Estimated by a model fitted to DFT

formula & method & remark & work of separation [J m⁻²] \\
\hline
rhombohedral Sr2NBr(0001)/monoclinic PbTi3O7(101) interface & ML-estimated r2SCAN+rVV10 & - & 0.82 \\
TiN(001) coating on CaCO3(10−14) & ML-estimated r2SCAN+rVV10 & this method failed a lab check: a work of adhesion's change between two substrates & 0.77 \\
Sn(100) on YSi(010) (CrB structure) & ML-estimated r2SCAN+rVV10 & this method has passed no lab check, and failed one on pairs that react & 1.75 \\
hexagonal Hf5Si3(10-11)/cubic YH2(111) interface & ML-estimated r2SCAN+rVV10 & - & 1.93 \\
rhombohedral LaCuO3(11-20)/orthorhombic BiGaO3(001) interface & ML-estimated r2SCAN+rVV10 & this method failed a lab check: work of separation & 1.39 \\
monoclinic V2O5(001)/tetragonal Ba2PbO4(112) interface & ML-estimated r2SCAN+rVV10 & - & 0.6 \\
Ca(111) on NiSi(011) (MnP structure) & ML-estimated r2SCAN+rVV10 & this method has passed no lab check, and failed one on pairs that react & 2.65 \\
tetragonal ZrSiO4(110)/orthorhombic BaCl2(100) interface & ML-estimated r2SCAN+rVV10 & - & 0.9 \\
cubic Ag2O(110)/monoclinic As2S3(010) interface & ML-estimated r2SCAN+rVV10 & - & 0.92 \\
cubic TiN(100)/tetragonal Fe2B(211) interface & ML-estimated r2SCAN+rVV10 & - & 2.3 \\
trigonal PtTe2(0001)/cubic CrN(100) interface & ML-estimated r2SCAN+rVV10 & this method failed a lab check: work of separation & 0.73 \\
rhombohedral Bi(01-12)/rhombohedral InBO3(10-14) interface & ML-estimated r2SCAN+rVV10 & this method failed a lab check: work of separation & 0.39 \\